Provenance: each value below was estimated by a machine-learned model emulating the named method, and none was calculated or measured. Some random noise has been added.

The estimated HSE06 result for the stepwise interstitial binding energy of Cr at an interstitial site trapped by a vacancy with one Bi on neighbouring lattice sites in silicon (remark: all defects neutral) is 2.25 eV.
The predicted defect-pair binding energy (all species neutral, positive for attraction) for an extra Zn atom between lattice sites and Sb occupying one Si site on neighbouring sites in Si, using estimated HSE06, is 0.3 eV.
The predicted total binding energy (neutral cluster relative to all its separate neutral parts, positive if bound) for the vacancy-dopant cluster SbSe3V in Ge (Fd-3m), using estimated HSE06, is 7.9 eV.
The estimated HSE06 association energy (energy released on pairing, with all species neutral) for a pair of adjacent defects in SiGe, ordered as zinc blende (the real alloy is random) comprising the Na-on-Si substitution and one vanadium atom in an interstitial position is about 2.64 eV.
Here the pair binding energy for the nearest-neighbour configuration of Zr occupying one Si site and Ag substituting for Ge in SiGe (remark: all defects neutral) is given by estimated HSE06 as 1.41 eV.
According to estimated HSE06, the capture energy (drop in energy on adding one neutral interstitial to the neutral cluster) for the AsV complex in Ge after capturing a single Ti interstitial equals 2.8 eV.
As for interstitial Ru paired with Re on the Si sublattice at nearest-neighbour distance in SiGe (F-43m) (remark: all defects neutral), the defect-defect binding energy with estimated HSE06 comes out at 1.7 eV.
Note on the vacancy-centred Te2V cluster in silicon after capturing an extra H atom between lattice sites: interstitial binding energy (relative to the existing neutral cluster and a distant neutral interstitial, positive if bound) with estimated HSE06 is 2.3 eV.
The estimated HSE06 number for the complex binding energy (sum of the two neutral formation energies minus that of the neutral pair) of a single Na atom replacing Ge immediately neighbouring a single Sc interstitial in SiGe (F-43m) is 3.49 eV.
What does estimated HSE06 give for the neutral-pair binding energy of the nearest-neighbour pair of the P_Si substitutional defect and the Al_Ge substitutional defect in SiGe, ordered as zinc blende (the real alloy is random)? 1.8 eV.
Estimated HSE06 pairing energy (isolated neutral defects minus neutral pair, positive if bound) for one Se atom in place of a host Ge atom and H at a site normally held by Ge side by side in germanium: 2.23 eV.
The estimated HSE06 value of the trapping energy (energy released when the neutral cluster binds one more neutral interstitial) for silicon containing interstitial Sc attached to the Be2V cluster is 3.5 eV.
Q: What is the estimated HSE06 stepwise interstitial binding energy for the defect in germanium made by adding a single Ru interstitial to the dopant-decorated vacancy Bi3V (remark: all defects neutral)? A: 1.1 eV.
Estimated HSE06 puts the pair binding energy (energy of the isolated neutral defects minus that of the neutral pair) for a defect pair in SiGe, ordered as zinc blende (the real alloy is random) with the Co-on-Si substitution next to a single Ru interstitial at 1.80 eV.
Estimated HSE06 predicts the binding energy (drop in energy from two distant neutral defects to one neutral pair) for Pt substituting for Si and a substitutional Hf atom side by side in silicon to be 1.3 eV.
Result for the 1NN complex of a vacancy on the Ge sublattice with the Ag-on-Ge substitution in SiGe, estimated HSE06 level, complex binding energy (sum of the two neutral formation energies minus that of the neutral pair): about 1.7 eV.
With the estimated HSE06 functional, the binding energy (energy released when two neutral defects form a neutral pair) for one N atom in an interstitial position as a nearest neighbour of Li on a host lattice site in Ge (Fd-3m) works out to 1.64 eV.
